Surrogate-model predictions for real and hypothetical materials (not calculations).

Calculations on LaPS4 (P-1) with ML-r²SCAN+rVV10 yield a mean electron mass of 1.40 electron masses.

Calculations on an O self-interstitial (O_i) in Ra4YNb2AlO12 (Fm-3m) (in the growth limit that most favours this defect) with ML-r²SCAN with HSE06 band edges (remark: further charges may be stable) yield a formation energy with Fermi level in mid gap of 2.60 eV.

With ML-r²SCAN+rVV10, we obtain for amorphous (SnO2)0.85(GeO2)0.09(ZnO)0.06 (remark: a learned potential made the glass) a Young's modulus of 121 GPa.

Calculations on the (010) surface of HfCu6Ga6 (Immm) with ML-r2SCAN meta-GGA yield a work function of 4.60 eV.

With an ML model of a learned potential, we obtain for amorphous As49S51 a density of 3.21 g/cm³.

Calculations on RbDyO2(0001) (R-3m) grown on scandium monosilicide (010) (Cmcm) with ML-r²SCAN+rVV10 (remark: this method failed a lab check) yield a work of separation of 0.27 J/m².

Calculations on N incorporated on the Te sublattice (N_Te) in Cu2HgSiTe3Se (Cm) (in the growth limit that most favours this defect) with ML-r²SCAN+rVV10 with HSE06 band edges (remark: further charges may be stable) yield a formation energy with Fermi level in mid gap of 3.23 eV.

Calculations on Sn7Bi4 (C2/m) with ML-r²SCAN, quasi-harmonic to first order yield a mean linear thermal expansion at 300 K by r2SCAN of 18.1 10⁻⁶/K.

With ML-r2SCAN meta-GGA, we obtain for Ti2PoO6 (Pnma) a static permittivity of 91.

With ML-r²SCAN with HSE06 band edges, we obtain for a N self-interstitial (N_i) in BaZrN2 (P4/nmm) (remark: further charges may be stable) a transition level above valence band (0/-1) of 1.36 eV.

With ML-r²SCAN+D3, we obtain for amorphous Ga19Ge36Te45 (remark: a learned potential made the glass) a formation energy of -0.06 eV/atom.

With ML-r2SCAN meta-GGA, we obtain for Y3In2N4 (Immm) a shear modulus of 67 GPa.